{"compound": "CuAu (101) bonded to Nb2C (01−11)", "method": "ML-r²SCAN+rVV10", "remark": "this method failed a lab check", "work of separation (WoS) [J m⁻²]": 3.03}
{"compound": "Sn (100) bonded to NaTaO3 (001)", "method": "ML-r²SCAN+rVV10", "remark": "this method failed a lab check", "work of separation (WoS) [J m⁻²]": 0.53}
{"compound": "Cr(110) on GeO2(0001) (quartz structure)", "method": "ML-r²SCAN+rVV10", "remark": "this method failed a lab check", "work of separation (WoS) [J m⁻²]": 1.75}
{"compound": "Zn (0001) bonded to LaInO3 (100)", "method": "ML-r²SCAN+rVV10", "remark": "this method failed a lab check", "work of separation (WoS) [J m⁻²]": 0.96}
{"compound": "Sn (100) bonded to Zr-terminated SrZrO3 (101)", "method": "ML-r²SCAN+rVV10", "remark": "this method failed a lab check", "work of separation (WoS) [J m⁻²]": 0.70}
{"compound": "Sb (0001) bonded to CaWO4 (112)", "method": "ML-r²SCAN+rVV10", "remark": "this method failed a lab check", "work of separation (WoS) [J m⁻²]": 0.31}
{"compound": "Cd (0001) bonded to LaPO4 (010)", "method": "ML-r²SCAN+rVV10", "remark": "this method failed a lab check", "work of separation (WoS) [J m⁻²]": 0.40}
{"compound": "Fe (110) bonded to TiSi (110)", "method": "ML-r²SCAN+rVV10", "remark": "this method failed a lab check", "work of separation (WoS) [J m⁻²]": 3.62}